Learned estimates of DFT results for real and hypothetical materials (not simulated directly)

ML-r²SCAN+rVV10 gives a neutral $\mathrm{V_{S}}$ center in triclinic P$_2$S$_{12}$Sc$_2$SiZr [#2] (S-rich) a formation energy of 1.4 eV.
ML-r²SCANh predicts that a neutral $\mathrm{V_{O}}$ center in monoclinic O$_5$TeY$_2$ [#14] (O-rich) has a formation energy of 3.5 eV.
ML-r²SCAN+U gives a neutral $\mathrm{V_{O}}$ center in monoclinic Ge$_3$O$_{16}$Rb$_4$Zn$_5$ [#3] (O-rich) a formation energy of 0.4 eV.
ML-r²SCAN+U gives a neutral O vacancy in K2(ClO4)Cl [P4/nmm] (O-rich) a formation energy of 1.0 eV.
ML-r2SCAN predicts that a neutral W vacancy in NaNpW2O8 [I-4] (W-rich) has a formation energy of 4.6 eV.
ML-r2SCAN predicts that a neutral Cu vacancy in Ca3CuIrO6 [C2/c] (Cu-rich) has a formation energy of 0.9 eV.
ML-r2SCAN gives a neutral Sb vacancy in NdW4Sb12 [Im-3] (Sb-rich) a formation energy of 2.0 eV.
ML-r2SCAN gives a neutral $\mathrm{V_{C}}$ center in monoclinic C$_{30}$Cr$_6$Mo$_5$Nb$_9$Ti$_{10}$ [#12] (C-rich) a formation energy of 0.0 eV.
ML-r²SCAN+U predicts that a neutral Sn vacancy in Sn2MoO6 [P42/mnm] (Sn-rich) has a formation energy of 4.0 eV.
ML-r2SCAN gives a neutral Sn vacancy in Rb4SnSiTe6 [P1] (Sn-rich) a formation energy of 1.8 eV.
ML-r2SCAN gives a neutral Mn vacancy in Tc2MnBr [I4mm] (Mn-rich) a formation energy of 1.4 eV.
ML-r²SCAN+rVV10 gives a neutral $\mathrm{V_{S}}$ center in trigonal BC$_2$S$_{11}$Ta$_{10}$ [#164] (S-rich) a formation energy of 3.4 eV.
ML-r2SCAN gives a neutral $\mathrm{V_{Te}}$ center in trigonal CaO$_6$SrTe [#163] (Te-rich) a formation energy of 9.3 eV.
ML-r2SCAN gives a neutral $\mathrm{V_{S}}$ center in orthorhombic Cr$_2$Rb$_4$S$_{12}$Sb$_3$ [#26] (S-rich) a formation energy of 0.5 eV.
ML-r2SCAN gives a neutral $\mathrm{V_{O}}$ center in rhombohedral Ca$_5$Hf$_4$O$_{15}$Zr [#161] (O-rich) a formation energy of 7.0 eV.
ML-r²SCAN+rVV10 gives the neutral point defect V_{O} in LaSbGeO6 [I41/a] (O-rich conditions) a formation energy of 3.7 eV.